# Output of a DFT surrogate (not simulated directly)

crystal  space group  system  functional  remark  result
CuZn/InAlAs2(110) metal-semiconductor junction  -  -  ML-r²SCAN  -  interface energy E_int 0.94 J m⁻²
non-crystalline Co78B13P9  -  -  ML-r²SCAN  a learned potential made the glass  formation energy E_f -0.02 eV per atom
Sn3Fe3MgSb3O20  Pc, No. 7  -  ML-r²SCAN  -  isotope-pure κ_ph at room temperature, averaged over directions (BTE, r2SCAN) 7.5 W/(m·K)
ZnLaVTe3(001) slab  Pnma, No. 62  -  ML-r2SCAN+rVV10  -  IP 4.54 eV
HgCa2  Pnma, No. 62  -  ML-r²SCAN  -  plasma frequency 2.78 eV
amorphous SiO2/HfO2 with an oxide layer of 75% P and 25% Y  -  -  ML-r²SCAN  a learned potential made the glass; this method failed a lab check; the HfO2 is largely crystalline  V_th shift -0.414 V
RhWGe2(101) slab  Pmn2_1, No. 31  -  ML-BEEF-vdW, on RPBE's structures  -  Cl adsorption energy (BEEF-vdW) -1.23 eV
Ba0.5Ca0.5ZrO3/La0.5Bi0.5In0.5Y0.5O3 heterojunction on PbSn0.75Ti0.25O3(001)  -  -  an ML model of a dielectric-dependent hybrid + SOC  this method failed a lab check  conduction band offset E_c(second layer) − E_c(first layer) -0.17 eV
monolayer MoSi2N4 on Ru(0001)  -  -  ML-r2SCAN+rVV10  -  work of adhesion W_adh for rigid separation 0.50 J m⁻²
TiO2  P4_2/mnm, No. 136  oxygen vacancy hopping, ion charge: -2, path: the easiest  ML-HSE06 on a learned potential's paths  -  E_m 1.02 eV
Mo  -  Ga in dilute solid solution  ML-r²SCAN  -  solution energy E_sol (elemental solute reference) -0.22 eV
YBiSc2C4O12(1-20) slab  P-1, No. 2  -  ML-r²SCAN  -  IP 6.28 eV
C10H14ClIO3  P2_1, No. 4  -  ML-r2SCAN+rVV10  -  electron effective mass 7.2 mₑ
Al7Fe9O24  P1, No. 1  at 300 K  ML-r2SCAN+U  -  κ_L (isotopically pure) 11.2 W/(m·K)
GaAg2Ta2Si(110) slab  Amm2, No. 38  -  ML-r²SCAN  -  electron work function 4.50 eV
Zn2SeS(10-12) slab  P3m1, No. 156  -  ML-r2SCAN+rVV10  -  IP 6.06 eV